Surrogate-model predictions

La replacing Ce adjacent to Al replacing Ce (La_Ce–Al_Ce) in ceria (CeO2) was studied in ML-predicted HSE06, where its binding energy (positive if they attract) (Al_Ce(+1) + La_Ce(-1) → Al_Ce–La_Ce(0)) equals 1.04 eV.

Within estimated HSE06, Fe at an interstitial site adjacent to Sr replacing B (Fe_i–Sr_B) in cubic BAs in No. 216 is found to have a binding energy (positive if they attract) (Sr_B(-1) + Fe_i(0) → Sr_B–Fe_i(-1)) of 0.43 eV.

Ta replacing Hf adjacent to Nb replacing Hf (Ta_Hf–Nb_Hf) in monoclinic HfO2 was studied in ML-predicted HSE06, where its binding energy (positive if they attract) (between neutral defects) equals 0.37 eV.

Within ML-estimated HSE06, Mo on Ga's site next to interstitial N in wurtzite GaN in P63mc (remark: shallow levels aren't counted) is found to have a transition level above valence band (0/-1) of 3.07 eV.

N at an interstitial site adjacent to I replacing O (N_i–I_O) in alpha-quartz SiO2 in No. 154 was studied in ML-predicted HSE06, where its binding energy (positive if they attract) (between neutral defects) equals 4.08 eV.

Zr replacing Sn adjacent to Ga replacing Sn (Zr_Sn–Ga_Sn) in rutile SnO2 in No. 136 was studied in ML-predicted HSE06 (remark: shallow levels aren't counted), where its transition level above valence band (0/-1) equals 0.86 eV.

A missing O atom adjacent to Zr replacing Cu (v_O–Zr_Cu) in cuprite Cu2O was studied in ML-predicted HSE06, where its binding energy (positive if they attract) (Zr_Cu(0) + v_O(0) → Zr_Cu–v_O(0)) equals 0.31 eV.

Ge migration by the vacancy mechanism in NiSi in Pnma (orthorhombic, on Ni's site, paired with a vacancy of Ni) was studied in ML-predicted r²SCAN, where its migration barrier equals 2.35 eV.